Machine-learning estimates for materials that may not exist (not simulated directly).

Compound; Space group; Case; Method; Remark; Result
tetragonal Ba2Ge4Mg3Pb2S16Tl2; No. 122; -; ML-DFT (r2SCAN); -; average lattice thermal conductivity κL at room temperature without isotope scattering (Boltzmann transport equation, r2SCAN) 0.40 W m⁻¹ K⁻¹
CaCr2F12; P-1; -; ML-r²SCAN+U+rVV10; -; CBM effective mass 14.9 m₀
monoclinic Ge7SbSi2; No. 14; aluminum at the silicon position, in the growth that favours it most; ML-r²SCAN with HSE06 band edges; further charges may be stable; formation energy for EF in the middle of the band gap 0.05 eV
HfZrTiSnO8; P-42c; O vacancy; ML-hybrid DFT (HSE06); further charges may be stable; (+1/0) donor level above the valence band 3.53 eV